Rough figures, taken from calculations and perturbed at random

Calculations on vacancy-mediated S diffusion on the Si sublattice in cubic silicon carbide [F-43m] (3C, q = +1, unpaired electrons: 1) with approximate r2SCAN yield a migration barrier for 3D diffusion of 5.6 eV.
Calculations on the Sc_Mg–Li_Mg complex in cubic magnesium oxide [Fm-3m] with approximate HSE06 (remark: at or just beyond a band edge in HSE06) yield a (0/-) CTL above the VBM of 6.54 eV.
With approximate HSE06, we obtain for the F_i–La_Zr complex in monoclinic zirconia [P21/c] (remark: La_Zr–F_i(+1) can rearrange into a lower defect; the host may rearrange around La_Zr–F_i(+1); a lower state of La_Zr–F_i(+1) may be missing; the host may rearrange around La_Zr–F_i(0)) a (+/0) CTL above the VBM of 0.41 eV.
With approximate HSE06, we obtain for W on Hf's site next to interstitial H in HfZrO4 [Pc] (an ordered alloy) (remark: some electrons of W_Hf–H_i(-3) may be the host's own) an E_bind ((W_Hf–H_i)′′′ formed from W_Hf′′ + H_i′, positive if bound) of 0.52 eV.
Calculations on interstitial Sn diffusion in hexagonal zinc oxide [P63mc] (wurtzite, q = +2) with approximate r2SCAN yield a migration energy barrier Em parallel to the (0 0 1) plane of 0.53 eV.
Calculations on the C_N–C_N complex in cubic boron nitride with approximate HSE06 yield an E_bind ((C_N–C_N)′′ formed from C_N′ + C_N′, positive if bound) of -1.19 eV.
With approximate HSE06, we obtain for the Vac_O–Ba_Hf complex in m-hafnium oxide an E_bind ((Ba_Hf–Vac_O)′′ formed from Ba_Hf′′ + Vac_O^{×}, positive if bound) of 0.72 eV.
Calculations on the O_F–La_Ca complex in cubic calcium fluoride [Fm-3m] with approximate HSE06 yield an E_bind ((La_Ca–O_F)^{×} formed from La_Ca^{•} + O_F′, positive if bound) of 1.32 eV.
With approximate r2SCAN, we obtain for interstitial Hf diffusion in hexagonal aluminum nitride [P63mc] (wurtzite, q = +2) a migration energy barrier Em parallel to the (0 0 1) plane of 2.24 eV.
With approximate HSE06, we obtain for the Vac_Ga–Si_Ga complex in CuAu-I ordered In0.5Ga0.5As (ordered alloy structure) (remark: Si_Ga–v_Ga(-2) can rearrange into a lower defect; Si_Ga–v_Ga can rearrange into a lower defect; v_Ga can rearrange into a lower defect) an E_bind ((Si_Ga–Vac_Ga)′′ formed from Si_Ga^{•} + Vac_Ga′′′, positive if bound) of 0.82 eV.
Calculations on the Vac_La–Hf_Al complex in rhombohedral lanthanum aluminate with approximate HSE06 (remark: the host may rearrange around Hf_Al–v_La(0)) yield a (0/-) CTL above the VBM of 0.71 eV.
With approximate HSE06, we obtain for F_i in monoclinic IGZO [P2/m] (ordered alloy structure) (remark: F_i can rearrange into a lower defect) a (0/-) CTL above the VBM of 0.97 eV.